| Crystal | Symmetry | Theory | DFT-RPBE adsorption energy E_ads of N [eV] |
|---|---|---|---|
| (0001) CGe2Pd surface | P63/mmc, #194 | ML-RPBE | 0.92 |